Properties predicted by machine learning for materials that may not exist

Crystal; Theory; Electron barrier [eV]
Tl(0001)/LiTaO3(11−20) (lithium niobate type) interface; ML-r²SCAN+rVV10 with HSE06 band edges; 0.9
AgMg(110)/YF3(010) (β-YF3 type) interface; ML-r²SCAN+rVV10 with HSE06 band edges; 2.8
TiN(001)/Al2O3(11−20) (corundum structure) interface; ML-r²SCAN+rVV10 with HSE06 band edges; 2.5
Pt(001)/MgTiO3(10−14) (ilmenite type) interface; ML-r²SCAN+rVV10 with HSE06 band edges; 1.9
Ni(001)/KMgF3(110) (cubic perovskite type) interface; ML-r²SCAN+rVV10 with HSE06 band edges; 3.4
CuAu(101) on MgTiO3(10−14) (ilmenite structure); ML-r²SCAN+rVV10 with HSE06 band edges; 1.4
Zr(0001) on Al2O3(100) (β-gallia structure); ML-r²SCAN+rVV10 with HSE06 band edges; 1.8
CuPd(110)/BiOCl(001) (matlockite type) interface; ML-r²SCAN+rVV10 with HSE06 band edges; 0.0
Mg(0001)/Sc2O3(110) (bixbyite type) interface; ML-r²SCAN+rVV10 with HSE06 band edges; 1.4
W(110) on La2O3(0001) (A-type sesquioxide structure); ML-r²SCAN+rVV10 with HSE06 band edges; 1.4
Pt(001)/KCl(001) (rock salt type) interface; ML-r²SCAN+rVV10 with HSE06 band edges; 3.3
Os(0001) on CaWO4(112) (scheelite structure); ML-r²SCAN+rVV10 with HSE06 band edges; 1.6
Zn(0001)/LiYF4(101) (scheelite type) interface; ML-r²SCAN+rVV10 with HSE06 band edges; 3.9
W(110)/CaZrO3(001) (orthorhombic perovskite type) interface; ML-r²SCAN+rVV10 with HSE06 band edges; 1.4
CuZn(110)/CaO(001) (rock salt type) interface; ML-r²SCAN+rVV10 with HSE06 band edges; 2.9
Mo(110)/ZnF2(100) (rutile type) interface; ML-r²SCAN+rVV10 with HSE06 band edges; 1.5